Formula	Symmetry	Functional	Remark	Result
Ba2ScCl7	P21, No. 4	ML-DFT (r2SCAN)	-	electronic permittivity by r2SCAN 3.18
YAg/CdSe(0001)	-	ML-DFT (r2SCAN)	-	interface energy -1.82 J/m²
Si0.90625Ge0.09375/Si0.9375Ge0.03125Sn0.03125 on Ge(001)	-	ML-HSE06 + spin-orbit coupling	this method failed a lab check	electron barrier from the first layer into the second 0.02 eV
Rb6Mn3Br14	P3	ML-r2SCAN+U+rVV10	without LO-TO splitting	top optical phonon 256 cm⁻¹